Surrogate-model predictions

- 4H-SiC, complex of a Ga-for-Si substitution and a Ga-for-C substitution: surrogate hybrid DFT (HSE06) binding energy E$_b$ (energy released on pairing) for E$_F$ at midgap -0.18 eV
- ferroelectric orthorhombic HfO$_2$, complex of a W-for-Hf substitution and a Mo-for-Hf substitution: ML-hybrid DFT (HSE06) binding energy E$_b$ (energy released on pairing) for Fermi level at the host's own trapped hole's level -0.33 eV
- wurtzite GaN [P6$_3$mc], complex of an O interstitial defect and a Hf-for-Ga substitution: surrogate hybrid DFT (HSE06) binding energy E$_b$ (energy released on pairing) for (Hf$_{\mathrm{Ga}}$–O$_{\mathrm{i}}$)$^{•}$ formed from Hf$_{\mathrm{Ga}}^{•}$ + O$_{\mathrm{i}}^{×}$ 0.6 eV
- low quartz (SiO$_2$), complex of a F interstitial defect and a missing O atom: ML-hybrid DFT (HSE06) binding energy E$_b$ (energy released on pairing) for (v$_{\mathrm{O}}$–F$_{\mathrm{i}}$)$^{•}$ formed from v$_{\mathrm{O}}^{••}$ + F$_{\mathrm{i}}$′ 4.79 eV
- β-Ga$_2$O$_3$, complex of an Y-for-Ga substitution and a Ca-for-Ga substitution: surrogate hybrid DFT (HSE06) binding energy E$_b$ (energy released on pairing) for neutral pair from neutral constituents 0.09 eV
- diamond cubic Si, complex of a Cr interstitial defect and P at a substitutional site: ML-predicted hybrid DFT (HSE06) binding energy E$_b$ (energy released on pairing) for E$_F$ at the CBM 0.16 eV
- monoclinic ZrO$_2$ [P2$_1$/c], complex of a Li interstitial defect and a La-for-Zr substitution: surrogate hybrid DFT (HSE06) binding energy E$_b$ (energy released on pairing) for neutral pair from neutral constituents 4.67 eV
- α-Al$_2$O$_3$, complex of a Sb-for-Al substitution and a Cl-for-O substitution: ML-hybrid DFT (HSE06) binding energy E$_b$ (energy released on pairing) for (Cl$_{\mathrm{O}}$–Sb$_{\mathrm{Al}}$)$^{•}$ formed from Cl$_{\mathrm{O}}^{•}$ + Sb$_{\mathrm{Al}}^{×}$ 0.47 eV